# Machine-learning estimates for materials that may not exist (not simulated directly)

Within ML-optB86b-vdW, Y3Se3F3 [P63/m] is found to have an E_f of -3.07 eV atom⁻¹.

Within ML-r2SCAN with HSE06 band edges, V_{Si} in K₂HgSiSe₂S₂ [#5] (at the allowed chemical potentials that minimize its formation energy) (remark: further charges may be stable) is found to have an energy of defect formation with the Fermi level at the gap centre of 1.61 eV.

Within ML-DFT (r2SCAN), LuScPt₂Sb₂ [#115] is found to have a shear modulus G of 59 GPa.

Within ML-r2SCAN on a learned potential's paths, migration of the Mg interstitial in Mg [#227] (path: the easiest) is found to have an E_mig of 0.01 eV.

Within ML-r2SCAN with hybrid band edges, after melting in r2SCAN, the a-Si₀.₈Nb₀.₂O₂.₁/InGaAs₂ insulator-semiconductor interface (remark: this method failed a lab check) is found to have a conduction band offset (Si₀.₈Nb₀.₂O₂.₁ minus InGaAs₂) of 2.99 eV.

Within ML-r2SCAN with HSE06 band edges, the Hf/AlGaN₂ (101̄0) metal-semiconductor junction (remark: this method failed a lab check) is found to have a Schottky barrier to the conduction band of 1.42 eV.

Within ML-DFT (r2SCAN), neutral V_{N} in Zr₃Sc₈SiN₉ [#166] (N-rich) is found to have a formation energy E_f of 4.07 eV.

Within ML-r2SCAN with HSE06 band edges, Cr_{Mg} in spinel MgSc₂S₄ (remark: further charges may be stable) is found to have a (0/+) level relative to the valence band maximum of 1.15 eV.

bilayer YSe₃ was studied in ML-r2SCAN+rVV10 (remark: this method failed a lab check), where its reversible work of separation per unit interface area equals 0.372 J m⁻².

Within ML-DFT (r2SCAN), the Zr₈CO₂ (201̄) surface [#12] is found to have a vacuum work function of 3.66 eV.

amorphous W36Fe45Si13B6 was studied in ML-DFT (r2SCAN) (remark: a learned potential made the glass; the modulus is about 15% above a fully relaxed glass's), where its E equals 189 GPa.

Within ML-HSE06+SOC, AlP0.6875Sb0.3125/In0.375Al0.375Ga0.25P on GaAs(001) (remark: this method failed a lab check) is found to have a valence-band edge of AlP₀.₆₈₇₅Sb₀.₃₁₂₅ above that of In₀.₃₇₅Al₀.₃₇₅Ga₀.₂₅P of 0.52 eV.

Within ML-r2SCAN+rVV10, glassy Sb₄₃Ge₁₀Se₂₁Te₂₆ (remark: a learned potential made the glass) is found to have an E of 23.2 GPa.

Cs₂AuGa₂Pt₄ [#6] was studied in ML-DFT (PBEsol), where its bulk modulus B equals 48.3 GPa.

Within ML-r2SCAN with hybrid band edges, amorphous SiHgO3 on AlGaAs2 (remark: a learned potential made the glass; this method failed a lab check) is found to have a conduction band offset (SiHgO₃ minus AlGaAs₂) of -0.25 eV.

Within ML-DFT (r2SCAN), the Ca₂Mg₂Cd₁₅ (0001) surface [#166] is found to have a specific surface energy of 0.66 J m⁻².

the Pt₁₀As₃S₁₇ (011̄) surface [#1] was studied in ML-RPBE, where its energy of adsorption of CO (GGA-RPBE) equals -0.92 eV.

C₂H₄N₁₂ [#13] (T = 300 K) was studied in ML-DFT (r2SCAN), where its κ_lat without phonon-isotope scattering equals 2.47 W/(m K).

Ta₂BeZnAs₂O₁₂ [#13] was studied in ML-hybrid DFT (HSE06), where its estimated energy band gap equals 4.77 eV.

a β-Mg₂Si (111)/orthorhombic ScAlN₂ (100) [wurtzite (11-20)] heterostructure was studied in ML-r2SCAN+rVV10 with HSE06 band edges, where its valence-band edge of Mg₂Si above that of ScAlN₂ equals 2.01 eV.

Within ML-DFT (r2SCAN), Ga₆SiRh₁₇ [#174] is found to have a bulk modulus B of 233 GPa.

Within ML-DFT (r2SCAN), HfNiBi [#51] is found to have an E_f of -0.41 eV atom⁻¹.

SrZr0.25Sn0.75O3/La0.5Y0.5ScO3 on LaScO3(001) was studied in an ML model of a dielectric-dependent hybrid+SOC (remark: this method failed a lab check), where its valence-band edge of SrZr₀.₂₅Sn₀.₇₅O₃ above that of La₀.₅Y₀.₅ScO₃ equals -0.64 eV.

the interface between Re (0001) and valentinite-structured Sb₂O₃ (100) was studied in ML-r2SCAN+rVV10 with HSE06 band edges, where its Schottky barrier to the conduction band equals 1.18 eV.